Q: What does ML-r2SCAN with HSE06's shift give for amorphous NbTaGaTiOx (Nb:Ta:Ga:Ti = 60:22:14:4) (remark: a learned potential made the glass; this method failed a lab check)?
A: The estimated Tauc gap is 4.26 eV.

Task: estimate the ML-r2SCAN with HSE06's shift result for amorphous Ga–Ge–Te (14 at.% Ga, 8 at.% Ge and 78 at.% Te) (remark: a learned potential made the glass; this method failed a lab check).
Answer: estimated Tauc gap 0.64 eV

Q: What does ML-r2SCAN with HSE06's shift give for amorphous Ba–Sb–Te–S (27 at.% Ba, 5 at.% Sb, 36 at.% Te and 32 at.% S) (remark: a learned potential made the glass; this method failed a lab check)?
A: The estimated Tauc gap is 1.41 eV.

Task: estimate the ML-r2SCAN with HSE06's shift result for amorphous In–Ge–S (17 at.% In, 24 at.% Ge and 59 at.% S) (remark: a learned potential made the glass; this method failed a lab check).
Answer: estimated Tauc gap 1.70 eV

Task: estimate the ML-r2SCAN with HSE06's shift result for amorphous PbBiTeOx (Pb:Bi:Te = 52:26:22) (remark: a learned potential made the glass; this method failed a lab check).
Answer: estimated Tauc gap 3.01 eV

Task: estimate the ML-r2SCAN with HSE06's shift result for amorphous ZnSiWGaOx (Zn:Si:W:Ga = 44:23:20:13) (remark: a learned potential made the glass; this method failed a lab check).
Answer: estimated Tauc gap 4.31 eV

Q: What does ML-r2SCAN with HSE06's shift give for amorphous Zr–Ge (72 at.% Zr and 28 at.% Ge) (remark: a learned potential made the glass; this method failed a lab check)?
A: The estimated Tauc gap is 2.74 eV.

Task: estimate the ML-r2SCAN with HSE06's shift result for amorphous HfAlSiOx (Hf:Al:Si = 39:38:23) (remark: a learned potential made the glass; this method failed a lab check).
Answer: estimated Tauc gap 5.91 eV

Q: What does ML-r2SCAN with HSE06's shift give for amorphous Ge–As–Te–Se (46 at.% Ge, 12 at.% As, 15 at.% Te and 27 at.% Se) (remark: a learned potential made the glass; this method failed a lab check)?
A: The estimated Tauc gap is 0.57 eV.

Q: What does ML-r2SCAN with HSE06's shift give for amorphous SnAlBOx (Sn:Al:B = 73:23:4) (remark: a learned potential made the glass; this method failed a lab check)?
A: The estimated Tauc gap is 2.62 eV.

Task: estimate the ML-r2SCAN with HSE06's shift result for amorphous Al-Y-O-N (cation ratio Al:Y = 51:49, N/(N+O) = 0.2) (remark: a learned potential made the glass; this method failed a lab check).
Answer: estimated Tauc gap 4.28 eV

Task: estimate the ML-r2SCAN with HSE06's shift result for amorphous SiGeAlOx (Si:Ge:Al = 87:11:2) (remark: a learned potential made the glass; this method failed a lab check).
Answer: estimated Tauc gap 6.43 eV

Task: estimate the ML-r2SCAN with HSE06's shift result for amorphous Ge23Ga9Se53S15 (remark: a learned potential made the glass; this method failed a lab check).
Answer: estimated Tauc gap 1.67 eV

Task: estimate the ML-r2SCAN with HSE06's shift result for amorphous Ge64P9Te27 (remark: a learned potential made the glass; this method failed a lab check).
Answer: estimated Tauc gap 0.29 eV

Task: estimate the ML-r2SCAN with HSE06's shift result for amorphous B48Nb26Si26 oxynitride with 50% N (remark: a learned potential made the glass; this method failed a lab check).
Answer: estimated Tauc gap 3.32 eV

Task: estimate the ML-r2SCAN with HSE06's shift result for amorphous Bi–Sb–C–S (32 at.% Bi, 2 at.% Sb, 55 at.% C and 11 at.% S) (remark: a learned potential made the glass; this method failed a lab check).
Answer: estimated Tauc gap 1.70 eV

Task: estimate the ML-r2SCAN with HSE06's shift result for amorphous Ba–Ge–Se (27 at.% Ba, 45 at.% Ge and 28 at.% Se) (remark: a learned potential made the glass; this method failed a lab check).
Answer: estimated Tauc gap 1.32 eV

Task: estimate the ML-r2SCAN with HSE06's shift result for amorphous HfTiTaSiOx (Hf:Ti:Ta:Si = 66:19:9:6) (remark: a learned potential made the glass; this method failed a lab check).
Answer: estimated Tauc gap 4.37 eV

Task: estimate the ML-r2SCAN with HSE06's shift result for amorphous ZrWGeAlOx (Zr:W:Ge:Al = 51:25:22:2) (remark: a learned potential made the glass; this method failed a lab check).
Answer: estimated Tauc gap 4.36 eV

Q: What does ML-r2SCAN with HSE06's shift give for amorphous Al-La-O-N (cation ratio Al:La = 64:36, N/(N+O) = 0.59) (remark: a learned potential made the glass; this method failed a lab check)?
A: The estimated Tauc gap is 3.55 eV.

Q: What does ML-r2SCAN with HSE06's shift give for amorphous Si-Al-O-N (cation ratio Si:Al = 57:43, N/(N+O) = 0.39) (remark: a learned potential made the glass; this method failed a lab check)?
A: The estimated Tauc gap is 5.29 eV.

Q: What does ML-r2SCAN with HSE06's shift give for amorphous BiTaYBOx (Bi:Ta:Y:B = 39:24:22:15) (remark: a learned potential made the glass; this method failed a lab check)?
A: The estimated Tauc gap is 3.91 eV.

Q: What does ML-r2SCAN with HSE06's shift give for amorphous Zr71Ti16La13 oxide (remark: a learned potential made the glass; this method failed a lab check)?
A: The estimated Tauc gap is 4.55 eV.

Q: What does ML-r2SCAN with HSE06's shift give for amorphous TeYOx (Te:Y = 56:44) (remark: a learned potential made the glass; this method failed a lab check)?
A: The estimated Tauc gap is 3.81 eV.